Estimated by a model fitted to DFT

Within surrogate HSE06, a Bi atom occupying a C site paired with a P atom occupying a C site in C in Fd-3m (remark: shallow levels aren't counted) is found to have a ε(+1/0) measured down from the conduction band edge of 3.17 eV.